According to ML-DFT (r2SCAN), La2Pd2Cu (Immm) has a fraction of daylight transmitted by a 10-nm-thick film of 32.4 %.
According to ML-DFT (r2SCAN), Mg2Ni3CuSi4 (P-4m2) has a ν of 0.351.